Approximate values: calculated results with some random noise added.

For 1L-MoSSe/1L-PtTeS (remark: this method failed a lab check: barrier for holes), the VBO (PtTeS − MoSSe) at the approximate r2SCAN+rVV10 with HSE06 band edges level of theory is -0.8 eV.
Applied to Na migration by the interstitial mechanism in Si (Fd-3m, diamond-cubic, charge +1), approximate r2SCAN gives the Em (3D) as 1.31 eV.
Based on approximate r2SCAN, the dopant energy at the interface relative to that in bulk GaAs for substitutional Sb on the As site at the Al0.5Ga0.5As/GaAs(001) interface (sheet concentration of 0.78×10¹⁴ atoms/cm²) is estimated at 0.0 eV.
The approximate r2SCAN segregation energy from bulk Ge for Ge on (001)-oriented Si0.25Ge0.75 with P occupying Ge or Si lattice sites at the interface (sheet concentration of 0.79×10¹⁴ atoms/cm²) (remark: the alloy is an ordered stand-in) is -0.01 eV.
Within the approximate HSE06 approximation, the association energy (energy released on pairing) for Fermi energy at the conduction band edge for a P_{Si}-C_{N} pair in β-Si3N4 (P63/m) (remark: some electrons of C_N–P_Si(-4) may be the host's own; C_N–P_Si(-4) may not be converged; some electrons of P_Si(-3) may be the host's own) takes the value -1.38 eV.
Applied to C on Al's site next to Ga on Al's site in alpha-Al2O3 (R-3c) (remark: C_Al–Ga_Al(-5) can rearrange into a lower defect; C_Al–Ga_Al(-5) has rearranged away from the named sites; the host may rearrange around C_Al–Ga_Al(-5); some electrons of C_Al–Ga_Al(-5) may be the host's own; C_Al–Ga_Al(-5) may not be converged; the host may rearrange around C_Al(-3); some electrons of Ga_Al(-2) may be the host's own), approximate r2SCAN gives the association energy (energy released on pairing) for C_{Al}³⁻ + Ga_{Al}²⁻ ⇌ (C_{Al}-Ga_{Al})⁵⁻ as about 1.46 eV.
For migration of the In_{Ge}–V_{Ge} pair in tetragonal GeO2 (P42/mnm, rutile, charge state -5) (remark: The guest and the vacancy have formal charges of one sign, so they may repel, and be kept together only by the definition), we find the approximate r2SCAN upper bound to the energy barrier for 2D migration in the (1 1 0) plane to be 2.79 eV.
The predicted VBO (GaAs0.625Sb0.375 − GaAs0.75Sb0.25) for a GaAs1−xSbx (x = 0.375)/GaAs1−xSbx (x = 0.25) heterostructure, strained to In0.4375Al0.5625As (001), using approximate HSE06 + SOC, is 0.25 eV.
The approximate r2SCAN data give the barrier to migration along the (0 0 1) plane for B diffusing interstitially in hexagonal MoS2 (P63/mmc, bulk 2H, charge state +1) as about 0.27 eV.
For a V_{O}-C_{O} pair in baddeleyite (ZrO2), the association energy (energy released on pairing) for neutral defects expected from approximate HSE06 is 3.88 eV.
